Calculated results with some random noise added

Task: estimate the approximate HSE06 result for a nearest-neighbor pair of a missing oxygen atom and nitrogen at an oxygen site in monoclinic HfO2.
Answer: association energy for N_O(-1) + v_O(0) → N_O–v_O(-1) -0.38 eV

Q: What does approximate HSE06 give for the Al-on-Si substitution next to Al occupying one Si site in 3C-SiC (F-43m)?
A: The transition level above valence band (-1/-2) is 1.03 eV.

Task: estimate the approximate HSE06 result for P at a S site next to a H atom at an interstitial site in bulk 2H-MoS2.
Answer: energy gain upon P_S(-1) + H_i(+1) → P_S–H_i(0) 1.94 eV

Q: What does approximate r2SCAN give for the +2 state of interstitial Ru in GaN (wurtzite) (remark: At the highest saddle the closed shell isn't the lowest electronic state; If the spin changes on the way, to 2 unpaired electrons, the barrier in r2SCAN could be as low as 2.25 eV; If the spin changes on the way, to 2 unpaired electrons, the barrier in HSE06 could be as low as 2.46 eV)?
A: The migration barrier (within the (0 0 1) plane) is 2.73 eV.

Q: What does approximate HSE06 give for Sr on Zr's site next to Ti on Zr's site in monoclinic ZrO2 (P21/c) (remark: the host may rearrange around Sr_Zr–Ti_Zr(0); the host may rearrange around Sr_Zr(0))?
A: The stabilization energy of the pair in Sr_Zr(0) + Ti_Zr(0) → Sr_Zr–Ti_Zr(0) is 0.54 eV.

Task: estimate the approximate HSE06 result for the Hf-on-Al substitution with the O vacancy as its nearest neighbour in alpha-Al2O3 (R-3c).
Answer: -2/-3 ionization level above the VBM 7.56 eV

Q: What does approximate HSE06 give for oxygen on the nitrogen site beside oxygen on the nitrogen site in bulk hexagonal BN?
A: The neutral binding energy is 2.42 eV.

Q: What does approximate HSE06 give for the S_N-S_N complex in wurtzite AlN (P63mc)?
A: The charge-conserving binding energy for S_N(0) + S_N(0) + e⁻ → S_N–S_N(-1) is 0.48 eV.

Q: What does approximate HSE06 give for C substituting for O immediately neighbouring S occupying one O site in alpha-quartz SiO2 (P3221)?
A: The binding energy with pair and constituents neutral is 0.59 eV.

Task: estimate the approximate HSE06 result for a complex of substitutional lanthanum on the zirconium sublattice and nitrogen on the oxygen site in Hf0.5Zr0.5O2 in hafnia's polar orthorhombic form, with Hf and Zr in alternate (001) planes (remark: La_Zr–N_O(+4) has rearranged away from the named sites; La_Zr–N_O(+4) may not be converged).
Answer: +4/+2 level, VBM-referenced 1.02 eV

Task: estimate the approximate HSE06 result for a H_i interstitial next to an O interstitial in zinc-blende SiGe (F-43m) (an ordered alloy).
Answer: binding energy (positive if they attract) (Fermi level at mid-gap) 0.31 eV